Within ML-r2SCAN+rVV10, Bi (0001) on top of Hf-terminated SrHfO$_3$ (010) (remark: this method failed a lab check) is found to have a work of separation of 0.4 J/m².